Rough figures, taken from calculations and perturbed at random

gallium oxide (Ga2O3) in C2/m, No. 12, diffusion of Ga-site Al via Ga vacancies, β-phase, q = -3; approximate DFT-r2SCAN (remark: r2SCAN's barrier changed by -0.31 eV from the smaller supercell to the larger, so it may not be converged in the cell's size); E_mig along [0 1 0]: 1.81 eV
ordered Hf0.5Zr0.5O2 in Pc, No. 7, Ta replacing Hf adjacent to Y replacing Zr (Ta_{Hf}–Y_{Zr}), ordered alloy phase; approximate DFT-HSE06; Ec − ε(+/0): 4.89 eV
Nb in Im-3m, No. 229, interstitial B (B_{i}) diffusion, bcc; approximate DFT-r2SCAN; migration barrier for 3D diffusion: 0.51 eV
monoclinic ZrO2 in P21/c, Ti on Zr's site next to a vacancy of Zr; approximate DFT-HSE06 (remark: some electrons of Ti_Zr–v_Zr(-5) may be the host's own; Ti_Zr–v_Zr(-5) may not be converged; Ti_Zr–v_Zr can rearrange into a lower defect); ε(4-/5-) − Ev: 5 eV
corundum (Al2O3), Zn replacing Al adjacent to Zn replacing Al (Zn_{Al}–Zn_{Al}); approximate DFT-HSE06; pair binding energy (positive if bound) for Zn_{Al}^• + Zn_{Al}^• ⇌ (Zn_{Al}-Zn_{Al})^••: 0.46 eV
La2O3 in P-3m1, In migration by the interstitial mechanism, hexagonal, charge +1; approximate DFT-HSE06; migration barrier within the (0 0 1) plane: 0.64 eV
monoclinic HfO2, C replacing O adjacent to Mg replacing Hf (C_{O}–Mg_{Hf}); approximate DFT-HSE06 (remark: the host may rearrange around C_O–Mg_Hf(+4); C_O–Mg_Hf(+4) may not be converged; the host may rearrange around C_O(+6); C_O(+6) may not be converged); pair binding energy (positive if bound) for C_{O}^•••••• + Mg_{Hf}′′ ⇌ (C_{O}-Mg_{Hf})^••••: 4.33 eV
wurtzite GaN in P6_3mc, No. 186, C replacing N adjacent to a F interstitial (C_{N}–F_{i}); approximate DFT-HSE06 (remark: C_N–F_i can rearrange into a lower defect; F_i can rearrange into a lower defect); pair binding energy (positive if bound) for C_{N}′ + F_{i}′ ⇌ (C_{N}-F_{i})′′: -0.74 eV
4H-SiC in P63mc, As on Si's site next to interstitial O; approximate DFT-HSE06; pair binding energy (positive if bound) for As_{Si}^• + O_{i}′′ ⇌ (As_{Si}-O_{i})′: 0.96 eV
CuAu-I ordered In0.5Ga0.5As, As vacancy defect adjacent to an In vacancy defect (v_{As}–v_{In}), ordered alloy phase; approximate DFT-HSE06 (remark: v_In can rearrange into a lower defect); pair binding energy (positive if bound) for v_{As}^• + v_{In}′ ⇌ (v_{As}-v_{In})^×: 1.46 eV
diamond cubic Si, substitutional As impurity adjacent to a substitutional P impurity (As_{Si}–P_{Si}); approximate DFT-HSE06; pair binding energy (positive if bound) for Fermi energy at the conduction band edge: 0.27 eV
Ge-I, substitutional As impurity adjacent to a substitutional As impurity (As_{Ge}–As_{Ge}); approximate DFT-HSE06; ε(2+/+) − Ev: 0.04 eV
α-quartz SiO2 in P3221, N on O's site next to P on Si's site; approximate DFT-HSE06; pair binding energy (positive if bound) for N_{O}^× + P_{Si}^• ⇌ (N_{O}-P_{Si})^•: 0.47 eV
Si2N2O in Cmc2_1, No. 36, F replacing O adjacent to F replacing O (F_{O}–F_{O}); approximate DFT-HSE06; pair binding energy (positive if bound) for F_{O}′ + F_{O}^• ⇌ (F_{O}-F_{O})^×: 0.77 eV
TaC in Fm-3m, Mo migration by the vacancy mechanism, rock-salt, on Ta's site, paired with a vacancy of Ta; approximate DFT-r2SCAN (remark: The lowest form has the vacancy as far from the guest as the definition allows, so they may repel, and be kept together only by the definition); migration barrier for 3D diffusion: 4.53 eV
zinc-blende InP, Si replacing In adjacent to an In vacancy defect (Si_{In}–v_{In}); approximate DFT-HSE06 (remark: Si_In–v_In can rearrange into a lower defect); ε(0/-) − Ev: 0.62 eV